Calculated results with some random noise added

When Sc on Si's site next to interstitial H in 4H-SiC in P63mc is calculated with approximate HSE06, the transition level above valence band (0/-2) is 2.58 eV. When the vacancy–Be complex (Va_As–Be_Al) in zinc-blende aluminium arsenide is calculated with approximate HSE06, the transition level above valence band (0/-1) is 1.55 eV. When the N–Ge complex (N_i–Ge_Ga) in wurtzite gallium mononitride in P63mc, hexagonal is calculated with approximate HSE06, the transition level above valence band (+1/0) is 2 eV. When La on Zr's site next to Ta on Hf's site in HfZrO4 in Pc (an ordered alloy) is calculated with approximate HSE06, the transition level above valence band (0/-1) is 4.53 eV. When the vacancy–P complex (Va_C–P_C) in cubic diamond (carbon) is calculated with approximate HSE06, the transition level above valence band (0/-1) is 1.18 eV. We ran approximate HSE06 on the O–B complex (O_N–B_Si) in Si2N2O (disilicon dinitride oxide) in Cmc21, orthorhombic and found that its transition level above valence band (+1/0) is 0.63 eV. When the vacancy–Cu complex (Va_As–Cu_Ga) in cubic gallium monoarsenide is calculated with approximate HSE06, the transition level above valence band (+1/-1) is 0.43 eV. We ran approximate HSE06 on the La–F complex (La_Hf–F_O) in monoclinic hafnium(IV) oxide and found that its transition level above valence band (+1/0) is 0.76 eV. When the Fe–C complex (Fe_Ga–C_O) in β-gallium sesquioxide in C2/m, monoclinic is calculated with approximate HSE06, the transition level above valence band (0/-1) is 3.61 eV. When Pt on Si's site next to Sn on Si's site in diamond cubic Si in Fd-3m is calculated with approximate HSE06, the transition level above valence band (+1/0) is 0.41 eV. We ran approximate HSE06 on Zn on Al's site next to interstitial H in wurtzite AlN in P63mc and found that its transition level above valence band (0/-2) is 4.1 eV. We ran approximate HSE06 on the H–vacancy complex (H_i–Va_S) in tungstenite (tungsten(IV) sulfide) in P63/mmc, hexagonal and found that its transition level above valence band (0/-1) is 0.52 eV. We ran approximate HSE06 on the vacancy–Y complex (Va_Ca–Y_Ca) in cubic calcium difluoride (remark: the host may rearrange around Y_Ca–v_Ca(-3); at or just beyond a band edge in HSE06) and found that its transition level above valence band (-1/-3) is 9.92 eV. When the N–N complex (N_O–N_O) in HfSiO4 (hafnium(IV) silicate) in I41/amd, tetragonal is calculated with approximate HSE06, the transition level above valence band (0/-2) is 3.11 eV. When N on O's site next to Zr on In's site in bixbyite In2O3 in Ia-3 is calculated with approximate HSE06, the transition level above valence band (+2/0) is 1.57 eV. When the vacancy–Sr complex (Va_La–Sr_La) in rhombohedral lanthanum aluminium oxide is calculated with approximate HSE06 (remark: Sr_La–v_La(-2) has rearranged away from the named sites; the host may rearrange around Sr_La–v_La(-2)), the transition level above valence band (-2/-3) is 0.85 eV. We ran approximate HSE06 on the Y–N complex (Y_La–N_O) in hexagonal lanthanum sesquioxide (remark: the host may rearrange around N_O–Y_La(+3); the host may rearrange around N_O–Y_La(+2)) and found that its transition level above valence band (+3/+2) is 1.43 eV. When the vacancy–Hf complex (Va_O–Hf_Al) in alpha-aluminum(III) oxide in R-3c, rhombohedral is calculated with approximate HSE06, the transition level above valence band (+1/0) is 5.45 eV. We ran approximate HSE06 on the F–N complex (F_i–N_O) in monoclinic zirconium(IV) oxide (remark: N_O–F_i(+6) can rearrange into a lower defect; the host may rearrange around N_O–F_i(+6); N_O–F_i(+6) may not be converged; N_O–F_i(+4) can rearrange into a lower defect; the host may rearrange around N_O–F_i(+4); N_O–F_i can rearrange into a lower defect) and found that its transition level above valence band (+6/+4) is 0.71 eV. When the vacancy–Li complex (Va_O–Li_Be) in bromellite (beryllium monoxide) is calculated with approximate HSE06 (remark: Li_Be–v_O(-3) is lower with its parts further apart; some electrons of Li_Be–v_O(-4) may be the host's own; Li_Be–v_O(-4) has rearranged away from the named sites; Li_Be–v_O(-4) may not be converged), the transition level above valence band (-3/-4) is 8.89 eV. We ran approximate HSE06 on C on B's site next to S on N's site in BN in F-43m (remark: C_B–S_N(0) can rearrange into a lower defect; C_B–S_N can rearrange into a lower defect) and found that its transition level above valence band (+1/0) is 4.31 eV. We ran approximate HSE06 on the vacancy–Re complex (Va_W–Re_W) in 2H-tungsten(IV) selenide and found that its transition level above valence band (-1/-2) is 1.22 eV. When interstitial O next to interstitial O in alpha-quartz SiO2 in P3221 is calculated with approximate HSE06, the transition level above valence band (-1/-2) is 5.48 eV. When an Al-for-Ge substitution in tetragonal germanium(IV) oxide is calculated with approximate HSE06, the transition level above valence band (0/-1) is 0.12 eV.